Estimated by a model fitted to DFT

the NiAl(110)/PrPt2(110) interface was studied in surrogate r2SCAN+rVV10, where its work of separation W_sep equals 3.05 J m⁻².
the W2C(010)/Na3Sb(0001) interface was studied in surrogate r2SCAN+rVV10 (remark: this method failed a lab check: work of separation), where its work of separation W_sep equals 1.44 J m⁻².
Within surrogate r2SCAN+rVV10, the TiB2(0001)/CoSi2(110) interface is found to have a work of separation W_sep of 5.15 J m⁻².
Pm-3n Nb3Sn(111) on Fm-3m Cu(100) was studied in surrogate r2SCAN+rVV10, where its work of separation W_sep equals 3.15 J m⁻².
the Ga4GeO8(001)/Ba2ZnN2(110) interface was studied in surrogate r2SCAN+rVV10, where its work of separation W_sep equals 1.46 J m⁻².
Within surrogate r2SCAN+rVV10, the NbIr(101)/CaCrO4(100) interface (remark: this method failed a lab check: work of separation) is found to have a work of separation W_sep of 2.11 J m⁻².
Fd-3m TiW(100) [bcc (100)] on Fm-3m CeO2(110) was studied in surrogate r2SCAN+rVV10 (remark: this method failed a lab check: work of separation), where its work of separation W_sep equals 2.94 J m⁻².
Within surrogate r2SCAN+rVV10, the Mn2Au(001)/BaSnO3(100) interface (remark: this method failed a lab check: work of separation) is found to have a work of separation W_sep of 2.42 J m⁻².
the Ta3AlC2(0001)/ZrB12(100) interface was studied in surrogate r2SCAN+rVV10, where its work of separation W_sep equals 4.93 J m⁻².
Within surrogate r2SCAN+rVV10, the YPO4(100)/hexagonal CdS(10-10) interface is found to have a work of separation W_sep of 0.47 J m⁻².
the PdGe(101)/Nb2Se(001) interface was studied in surrogate r2SCAN+rVV10, where its work of separation W_sep equals 1.42 J m⁻².
the Pt(100)/LaRh2(110) interface was studied in surrogate r2SCAN+rVV10, where its work of separation W_sep equals 4.02 J m⁻².
Within surrogate r2SCAN+rVV10, the TiS3(001)/InI(010) interface is found to have a work of separation W_sep of 0.35 J m⁻².
Within surrogate r2SCAN+rVV10, Pnma Ni3B(001) on Fd-3m C(111) (remark: this method failed a lab check: work of separation) is found to have a work of separation W_sep of 5.32 J m⁻².
Within surrogate r2SCAN+rVV10, I4/mcm Ta5Si3(110) on Fm-3m Au(110) is found to have a work of separation W_sep of 3.88 J m⁻².
Within surrogate r2SCAN+rVV10, the Cu3Ge(100)/Ta2Se(001) interface is found to have a work of separation W_sep of 0.69 J m⁻².